Formula; Symmetry; Theory; Remark; Predicted volumetric deformation potential of the energy gap [eV]
ZrSi6N8; #44; ML-r²SCAN; -; 1.0
Ba2ScYO5; #74; ML-r²SCAN; -; 0.2
YFeMoO6; #163; ML-r²SCAN; -; 0.3
Ca8Y4CoBi3O20; Pm; ML-r2SCAN+U; -; 1.2
triphosphorus pentanitride; #63; ML-r²SCAN; -; -3.5
CaAl2Cl8; #142; ML-r2SCAN+rVV10; -; -1.1
C4H8Br2CdN8; #14; ML-r2SCAN+rVV10; -; -0.9
LiY3Ag2Ge3S9; #4; ML-r²SCAN; -; 1.8
Pb3Ga3Ir2SbO14; #150; ML-r²SCAN; -; 0.0
CaCdSiO4; #63; ML-r²SCAN; -; -4.7
Dy2Ti4O11; #15; ML-r²SCAN; 4f levels left out; -1.5
CaNb2Se4; Pbcm; ML-r²SCAN; -; -0.5
Li4CrSn2Se7; Cc; ML-r2SCAN+rVV10; -; 0.5
CrSnSeO6; P42nm; ML-r2SCAN+U; -; -4.5
double perovskite Sr2InNbO6; #14; ML-r²SCAN; -; -4.3
CdCo(SiO4)2; #11; ML-r2SCAN+U; -; 0.2
TlAg2GaS4; #82; ML-r²SCAN; -; -1.9
BaAu2SiSe3S; #1; ML-r2SCAN+rVV10; -; 5.2
Ra3Cr3Sn2O12F; #173; ML-r2SCAN+U; -; -0.2
Fe2CoPtO6; #2; ML-r2SCAN+U; -; -0.4
BP2OF9; #2; ML-r2SCAN+rVV10; -; -0.8
lithium nickel silicate; #33; ML-r2SCAN+U; -; -0.2
C2H5CdN3O5S; #2; ML-r2SCAN+rVV10; -; 0.1
Li2SO4; Fddd; ML-r²SCAN; -; -4.5